Neural-network predictions for known or invented materials:

GaVHf [P4/nmm]
functional: ML-DFT (r2SCAN)
shear modulus: 65 GPa

Tm2Lu4Fe3B18 [P21/m]
functional: ML-DFT (r2SCAN)
shear modulus: 190 GPa